Estimates for ideal, clean interfaces

| compound | functional | remark | ideal work of separation [J/m2] |
|---|---|---|---|
| Pnma Pt3Ge2(100) on Pm-3m Ca3BiN(110) | ML-estimated r²SCAN+rVV10 | this method failed a lab check: work of separation | 1.9 |
| Pm-3m Ba3SnO(110) on P4/mmm CoPt(001) | ML-estimated r²SCAN+rVV10 | - | 1.9 |
| P6/mmm CoSn(0001) on Pnma YAlO3(110) | ML-estimated r²SCAN+rVV10 | this method failed a lab check: work of separation | 1.2 |
| strontium yttrium oxide (100) [Pnma]/cadmium sulfide (10$\bar{1}$0) [P6$_{3}$mc] | ML-estimated r²SCAN+rVV10 | - | 0.6 |
| P63/mmc Ta2GaC(0001) on Cmcm HfTe5(010) | ML-estimated r²SCAN+rVV10 | - | 1.9 |
| zinc tin antimonide (100) [I$\bar{4}$2d]/potassium lanthanum sulfide (10$\bar{1}$4) [R$\bar{3}$m] | ML-estimated r²SCAN+rVV10 | - | 0.3 |
| yttrium phosphate (100) [I4$_{1}$/amd]/nickel fluoride (110) [P4$_{2}$/mnm] | ML-estimated r²SCAN+rVV10 | - | 0.7 |
| ZrRh$_{3}$ (110) [Pm$\bar{3}$m]/silicon (100) [Fd$\bar{3}$m] | ML-estimated r²SCAN+rVV10 | this method failed a lab check: work of separation | 4.8 |
| vanadium phosphide (10$\bar{1}$0) [P6$_{3}$/mmc]/MgCu$_{2}$ (100) [Fd$\bar{3}$m] | ML-estimated r²SCAN+rVV10 | - | 2.2 |
| F-43m Li2AgSb(100) on Pn-3m SiC2N4(100) | ML-estimated r²SCAN+rVV10 | - | 1.6 |
| zinc gallate (100) [Fd$\bar{3}$m]/zinc gallium telluride (100) [I$\bar{4}$] | ML-estimated r²SCAN+rVV10 | - | 1.2 |
| SrSn$_{2}$As$_{2}$ (0001) [R$\bar{3}$m]/Ba$_{2}$ZnBi$_{2}$ (110) [Ibam] | ML-estimated r²SCAN+rVV10 | this method failed a lab check: work of separation | 0.5 |
| molybdenum dioxide (10$\bar{1}$) [P2$_{1}$/c]/La$_{4}$Ti$_{3}$O$_{12}$ (0001) [R$\bar{3}$] | ML-estimated r²SCAN+rVV10 | this method failed a lab check: work of separation | 1.1 |
| NbGa$_{3}$ (112) [I4/mmm]/PrHg (110) [Pm$\bar{3}$m] | ML-estimated r²SCAN+rVV10 | - | 2.2 |
| rhodium (100) [Fm$\bar{3}$m]/thallium bromide (100) [Pm$\bar{3}$m] | ML-estimated r²SCAN+rVV10 | this method failed a lab check: work of separation | 1 |
| Li$_{2}$AgSb (110) [F$\bar{4}$3m]/lanthanum oxyorthosilicate (010) [P2$_{1}$/c] | ML-estimated r²SCAN+rVV10 | - | 1.1 |
| molybdenum dioxide (001) [P4$_{2}$/mnm]/indium (110) [I4/mmm] | ML-estimated r²SCAN+rVV10 | - | 1.2 |
| molybdenum dioxide (001) [P4$_{2}$/mnm]/cobalt (100) [Fm$\bar{3}$m] | ML-estimated r²SCAN+rVV10 | - | 2.5 |
| I4/m Ti5Te4(110) on I4/mmm Hf3Te2(001) | ML-estimated r²SCAN+rVV10 | - | 0.4 |
| Pm-3m TbMg(110) on I41/a CaZnF4(001) | ML-estimated r²SCAN+rVV10 | this method failed a lab check: work of separation | 2.2 |
| Y$_{3}$Ge$_{5}$ (010) [Fdd2]/strontium zinc oxide (001) [Pnma] | ML-estimated r²SCAN+rVV10 | this method failed a lab check: work of separation | 1.6 |
| Fm-3m DyH2(111) on P63/mmc Ti2AlC(0001) | ML-estimated r²SCAN+rVV10 | - | 2.6 |
| gold (001) deposited on zirconium carbide (110) (rock salt structure) | ML-estimated r²SCAN+rVV10 | this method has passed no lab check, and failed one on pairs that react | 3 |
| TiTc (111) [Pm$\bar{3}$m]/zirconium diselenide (0001) [P$\bar{3}$m1] | ML-estimated r²SCAN+rVV10 | this method failed a lab check: work of separation | 1.8 |